| Crystal | Symmetry | Case | Method | Remark | Result |
|---|---|---|---|---|---|
| ordered Sn0.75Si0.25Mo2O8(001) surface | C2 | - | ML-r2SCAN | - | surface energy 0.42 J/m2 |
| AuZn (110) (Pm-3m)/BaS (100) (Fm-3m) Schottky contact | - | - | ML-r2SCAN+rVV10 with HSE06 band edges | this method failed a lab check | electron barrier 0.87 eV |
| interface between Pb (111) and VB (101) | - | - | ML-r2SCAN+rVV10 | this method failed a lab check | work of separation 1.82 J/m² |
| PtSb/Si (100) metal-semiconductor junction, with interfacial Pt | - | - | ML-r2SCAN with HSE06 band edges | this method failed a lab check | electron barrier 0.72 eV |
| amorphous SiTeS (atomic ratio Si:Te:S = 15:76:9) | - | - | ML-r2SCAN with HSE06's shift | a learned potential made the glass; this method failed a lab check | predicted Tauc gap 0.71 eV |
| amorphous Ta16.5Si14.1O69.4 | - | - | ML-r2SCAN | a learned potential made the glass | formation energy -2.93 eV/atom |
| Y5ZnS4 | I4/m | Y and S on each other's sites, charge: 0 | ML-r2SCAN+rVV10 | - | energy to exchange two nearby atoms 6.86 eV |
| ordered Ta1.75Nb5.25Te12 | P4/mmm | - | ML-HSE06 | - | predicted band gap 0.00 eV |
| Li2ScIO6 | R3 | N substitutional on O | ML-r2SCAN with HSE06 band edges | further charges may be stable | transition level above valence band (0/-1) 2.76 eV |
| PdGa5/Ga2AsP (001) metal-semiconductor junction | - | - | ML-r2SCAN | - | interface energy 0.61 J/m² |
| Ba2FeIrO6 | Fm-3m | - | ML-r2SCAN | - | plasma frequency 1.80 eV |
| huttonite (thorium(IV) silicate) | - | (011)-oriented surface | ML-RPBE | - | adsorption energy of C by RPBE 4.80 eV |
| interface of InAlAs (In fraction 0.0625) with InGaP (In fraction 0.875), pseudomorphic on GaAs(001) | - | - | ML-HSE06 with spin–orbit coupling | this method failed a lab check | hole barrier from the first layer into the second -0.13 eV |
| AuSe2Cl2 | P-1 | - | ML-r2SCAN+rVV10 | - | hole mass 0.95 m_e |
| InV3O6 | C2/m | (10-1) surface | ML-r2SCAN+rVV10 | - | work function 4.15 eV |
| SrMg2Be9O12 | P-1 | - | ML-r2SCAN | - | hole mass 3.7 m_e |